Estimates, from a fitted model

Columns: ML-estimated volume per atom [Å³]; ML-estimated thermal conductivity κ [W/(m K)]; ML-estimated Debye temperature [K]
NaGe2MgF11 = 12.82, 2.17, 350
Li6Te4W3O20 (space group C2/c) = 12.90, 1.31, 300
CsZn2CdSc2O6F (space group No. 163) = 14.20, 1.97, 370
TlAs3O8 = 13.73, 2.88, 340
K2Hg3 = 33.1, 8.6, 100
Hg3I2O2 = 25.2, 0.63, 110
BiCr2CsO8 (space group No. 52) = 17.02, 1.26, 220
InO2Rb = 15.44, 4.19, 360